Machine-learning estimates, not calculations

The chlorine–antimony complex (ClC–SbC) in zincblende SiC was studied in surrogate HSE06 (remark: shallow levels aren't counted), where its (3+/4+) thermodynamic transition level above the valence band edge equals 0.92 eV.
The chromium–manganese complex (Crᵢ–Mnᵢ) in monoclinic HfO₂ in No. 14 was studied in ML-HSE06 (remark: shallow levels aren't counted), where its (6+/7+) thermodynamic transition level above the valence band edge equals 1.05 eV.